Estimates, from a fitted model

The material of interest, Hf2N, has an ML-estimated bulk modulus K of 207 GPa.